Estimates for ideal, clean interfaces

ML-predicted r²SCAN+rVV10 predicts that R-3m PtTe(0001) on Pbcn V2C(010) has a work of separation of 2.01 J/m².

ML-predicted r²SCAN+rVV10 predicts that P63/mmc Os(0001) on P21/c MoO2(10-1) has a work of separation of 2.74 J/m².

ML-predicted r²SCAN+rVV10 predicts that t-HfO2 (101) with an orthorhombic CaSO4 (100) overlayer has a work of separation of 1.1 J/m².

ML-predicted r²SCAN+rVV10 gives orthorhombic MoGe2 (101) with a face-centered cubic Pb (100) overlayer a work of separation of 1.85 J/m².

ML-predicted r²SCAN+rVV10 predicts that tetragonal BaTiO3 (100) with a hexagonal close-packed Lu (10-10) overlayer (remark: this method failed a lab check: work of separation) has a work of separation of 2.78 J/m².

ML-predicted r²SCAN+rVV10 predicts that tetragonal Zr2Si (001) with a cubic NbC (100) overlayer has a work of separation of 3.16 J/m².

ML-predicted r²SCAN+rVV10 predicts that Pnma SnSe(100) on R-3m MgB9N(0001) has a work of separation of 0.7 J/m².

ML-predicted r²SCAN+rVV10 gives P-6m2 ZrTe(10-11) on P41212 SiO2(001) (remark: this method failed a lab check: work of separation) a work of separation of 2.23 J/m².

ML-predicted r²SCAN+rVV10 predicts that Fm-3m PrH2(111) on Immm Sr2PdO3(101) (remark: this method failed a lab check: work of separation) has a work of separation of 1 J/m².

ML-predicted r²SCAN+rVV10 gives orthorhombic CaAg (010) with a hexagonal PdTe (10-10) overlayer a work of separation of 1.74 J/m².

ML-predicted r²SCAN+rVV10 predicts that F-43m ZnSe(100) on Pnma LaYO3(100) has a work of separation of 0.86 J/m².

ML-predicted r²SCAN+rVV10 gives rhombohedral Sb2Te2Se (0001) with a cubic CuI (111)B overlayer a work of separation of 0.27 J/m².